These calculated values have been blurred a little, so none is exact.

If you need the Schottky barrier to the valence band for RhSi on Si(110), with segregated Mg (remark: this method failed its lab check), approximate r²SCAN with HSE06 band edges gives about 0.0 eV.
The change in the band offsets of GaP relative to Si that approximate DFT (r2SCAN) assigns to nitrogen occupying the silicon site at the interface of GaP grown on (001)-oriented silicon (1.69×10¹⁴ atoms/cm²) (remark: another sort of site lies lower) is about 0.0 eV.
[approximate DFT (r2SCAN)] The metastable (+2/+1) charge transition level above the VBM for a complex of O at the As position and Se at the As position in zinc-blende gallium(III) arsenide is -0.20 eV.
The approximate DFT (r2SCAN) functional places the upper bound to the energy barrier for 2D migration in the (0 1 0) plane for B migration by the interstitial mechanism in HfO2 (Pca21, polar orthorhombic, charge +3) at about 1.33 eV.
For As in place of Ge or Si at the interface of Si0.5Ge0.5 on Si(111) (1.95×10¹⁴ per cm²) (remark: the alloy is an ordered stand-in), the approximate DFT (r2SCAN) relative energy ΔE (Si site, Si atomic layer 6, main interface site = 0) is 0.01 eV.
We consider a vertical GaTe/MoSTe heterostructure of monolayers (remark: this method failed a lab check: barrier for holes), for which the approximate r²SCAN+rVV10 with HSE06 band edges E_v(bottom layer) - E_v(top layer) is about 0.81 eV.
Estimated (0/-2) charge transition level below the CBM for a complex of interstitial O and interstitial O in monoclinic hafnium dioxide (P2₁/c) (remark: O_i–O_i(0) is lower with its parts further apart) (approximate hybrid DFT (HSE06)): 3.44 eV.
In the case of interstitial Cu at the Ge/Si(001) interface (1.69×10¹⁴ atoms/cm²) (remark: another sort of site lies lower), the segregation energy from bulk Ge from approximate DFT (r2SCAN) is about -0.55 eV.
Entry for Sr on Hf's site next to Y on Zr's site in HfZrO4 (Pc, an ordered alloy): approximate hybrid DFT (HSE06) (-1/-3) charge transition level above the VBM = about 1.23 eV.
Estimated (+1/0) charge transition level below the CBM for a complex of antisite C on the Si sublattice and interstitial C in 4H-silicon carbide (approximate hybrid DFT (HSE06)): about 1.46 eV.
Checked the approximate DFT (r2SCAN) unrelaxed work of adhesion for crystalline HfMoN₂/ZrO₂, with 2 O/nm² at the interface (remark: a learned potential made the glass) and got 4.1 J m-2.
With exchange and correlation described by approximate hybrid DFT (HSE06), the three-dimensional migration energy for diffusion of interstitial P in zinc-blende gallium antimonide (+1 charge state) is 0.56 eV.
The value we adopt for the approximate hybrid DFT (HSE06) binding energy of the complex (neutral defects, energy released on pairing) of a complex of Ga at the Al position and La at the Al position in alpha-aluminium oxide (R-3c) is about 0.33 eV.
The predicted E_c(film) - E_c(substrate) for orthorhombic LaYO₃(100)/cubic BaZrO₃(110), using approximate r²SCAN+rVV10 with HSE06 band edges, is 2.30 eV.
The table lists the approximate hybrid DFT (HSE06) binding energy of the complex (E_F at the CBM, energy released on pairing) for a complex of Cd at the In position and a missing P atom in zinc-blende indium(III) phosphide (F-43m) as 0.4 eV.
For diffusion of interstitial Ta in zinc-blende boron arsenide (neutral, unpaired electrons: 1), the three-dimensional migration energy expected from approximate hybrid DFT (HSE06) is 3.6 eV.
For reference, the approximate DFT (r2SCAN) strongest segregation energy for tantalum containing dissolved tungsten at 500 kelvin is 0.12 eV.
The approximate hybrid DFT (HSE06) data give the segregation energy from bulk Si for As_Ge or As_Si at the interface between Si and the Si₀.₇₅Ge₀.₂₅(001) substrate (1.66×10¹⁴ atoms/cm²) (remark: the alloy is an ordered stand-in) as about 0.01 eV.
